Estimated by a model fitted to DFT

## PtTe (0001) [R-3m] deposited on Ti5Al2C3 (0001) [R-3m]
ML-predicted r²SCAN+rVV10 results
work of separation: 2.7 J/m²

## Pm-3m ScPt(111) on Im-3m Ta(111)
ML-predicted r²SCAN+rVV10 results
work of separation: 4.8 J/m²

## PtTe (0001) [R-3m] deposited on LaSb (100) [Fm-3m]
ML-predicted r²SCAN+rVV10 results
work of separation: 0.7 J/m²

## I41/amd WB(001) on P-3m1 Ag2F(10-10)
ML-predicted r²SCAN+rVV10 results
work of separation: 2.1 J/m²

## Y3Ge5 (011) [Fdd2] deposited on CeO2 (110) [Fm-3m]
ML-predicted r²SCAN+rVV10 results
remark: this method failed a lab check: work of separation
work of separation: 1.9 J/m²

## Cmce Ga(100) on Fm-3m NbC(100)
ML-predicted r²SCAN+rVV10 results
work of separation: 1.3 J/m²

## Te (10-10) [P3121] deposited on CaSO4 (001) [Cmcm]
ML-predicted r²SCAN+rVV10 results
work of separation: 0.2 J/m²

## Fm-3m Ca(111) on Cmcm HfTe5(010)
ML-predicted r²SCAN+rVV10 results
work of separation: 1.9 J/m²

## Co2MnSi (111) [Fm-3m] deposited on TaAs (001) [I41md]
ML-predicted r²SCAN+rVV10 results
work of separation: 5 J/m²

## BaF2 (110)/Co (0001) interface
ML-predicted r²SCAN+rVV10 results
remark: this method failed a lab check: a work of adhesion's change between two substrates
work of separation: 0.4 J/m²

## Pm-3n V3Si(100) on Fm-3m ErSb(100)
ML-predicted r²SCAN+rVV10 results
work of separation: 2.1 J/m²

## P63/mmc LiO(10-12) on R-3m CuCrO2(11-20)
ML-predicted r²SCAN+rVV10 results
work of separation: 2 J/m²

## HfSiS (001) [P4/nmm] deposited on KErTe2 (10-11) [R-3m]
ML-predicted r²SCAN+rVV10 results
remark: this method failed a lab check: work of separation
work of separation: 0.2 J/m²

## LaSe (100) [Fm-3m] deposited on Zr5Te4 (110) [I4/m]
ML-predicted r²SCAN+rVV10 results
work of separation: 0.9 J/m²

## Mg (0001) [P63/mmc] deposited on Ni3C (10-14) [R-3c]
ML-predicted r²SCAN+rVV10 results
work of separation: 2.8 J/m²

## HfB12 (110) [Fm-3m] deposited on InSb (110) [F-43m]
ML-predicted r²SCAN+rVV10 results
remark: this method failed a lab check: work of separation
work of separation: 1.6 J/m²

## TiSi2 (021) [Cmcm] deposited on Hf (10-11) [P63/mmc]
ML-predicted r²SCAN+rVV10 results
work of separation: 4.2 J/m²

## WC (10-10) [P-6m2] deposited on PbSe (100) [Fm-3m]
ML-predicted r²SCAN+rVV10 results
remark: this method failed a lab check: work of separation
work of separation: 1 J/m²

## Pd3B (110) [Pnma] deposited on Ru (10-11) [P63/mmc]
ML-predicted r²SCAN+rVV10 results
work of separation: 4.3 J/m²

## Pb(001) on ZrSi(111) (FeB structure)
ML-predicted r²SCAN+rVV10 results
remark: this method has passed no lab check, and failed one on pairs that react
work of separation: 1.4 J/m²

## Pd (100) [Fm-3m] deposited on Cr5B3 (101) [I4/mcm]
ML-predicted r²SCAN+rVV10 results
work of separation: 4.9 J/m²

## NiGe (111)/Ti (0001) interface
ML-predicted r²SCAN+rVV10 results
remark: this method has passed no lab check, and failed one on pairs that react
work of separation: 4.2 J/m²

## V3S (110) [I-42m] deposited on V (100) [Im-3m]
ML-predicted r²SCAN+rVV10 results
work of separation: 4 J/m²

## Pnnm PtGe2(110) on Cmcm Fe3Al2Si4(010)
ML-predicted r²SCAN+rVV10 results
work of separation: 2.4 J/m²